a tetragonal Ti5Te4(110)/cubic CdS(110) Schottky contact was studied in ML-r2SCAN+rVV10 with HSE06 band edges (remark: this method failed a lab check), where its electron barrier equals 0.00 eV.
Within ML-r2SCAN+rVV10 with HSE06 band edges, a fcc Cu(111)/hexagonal BaAgSb(10-10) Schottky contact (remark: this method failed a lab check) is found to have an electron barrier of 0.56 eV.
a cubic TiW(111) [bcc (111)]/SiO2(101) [I-42d] Schottky contact was studied in ML-r2SCAN+rVV10 with HSE06 band edges (remark: this method failed a lab check), where its electron barrier equals 2.47 eV.
Within ML-r2SCAN+rVV10 with HSE06 band edges, an orthorhombic HfSi2(010)/orthorhombic AgCuS(010) Schottky contact (remark: this method failed a lab check) is found to have an electron barrier of 0.49 eV.
Within ML-r2SCAN+rVV10 with HSE06 band edges, a rhombohedral PdCoO2(01-12)/hexagonal BaAgP(0001) Schottky contact, coincidence cell 2 (remark: this method failed a lab check) is found to have an electron barrier of 1.03 eV.
a cubic LaSe(100)/tetragonal Ba3In2O6(001) Schottky contact was studied in ML-r2SCAN+rVV10 with HSE06 band edges (remark: this method failed a lab check), where its electron barrier equals -0.50 eV.
Within ML-r2SCAN+rVV10 with HSE06 band edges, a rhombohedral Bi3Se4(0001)/α-Li2O(111) Schottky contact (remark: this method failed a lab check) is found to have an electron barrier of 5.43 eV.
Pm-3m HfRu(100) on F-43m BeS(100) was studied in ML-r2SCAN+rVV10 with HSE06 band edges (remark: this method failed a lab check), where its electron barrier equals 1.46 eV.
Within ML-r2SCAN+rVV10 with HSE06 band edges, a trigonal Ta2C(10-10)/rhombohedral MgCN2(01-12) Schottky contact (remark: this method failed a lab check) is found to have an electron barrier of 1.81 eV.
Cmc21 MoP2(010) on R-3 BaSnF6(10-10) was studied in ML-r2SCAN+rVV10 with HSE06 band edges (remark: this method failed a lab check), where its electron barrier equals 1.46 eV.
a cubic LiZn(110)/cubic spinel ZnAl2S4(110) Schottky contact was studied in ML-r2SCAN+rVV10 with HSE06 band edges (remark: this method failed a lab check), where its electron barrier equals 0.75 eV.
Within ML-r2SCAN+rVV10 with HSE06 band edges, a tetragonal Nb5Se4(100)/rhombohedral LaAlO3(10-14) Schottky contact (remark: this method failed a lab check) is found to have an electron barrier of 1.25 eV.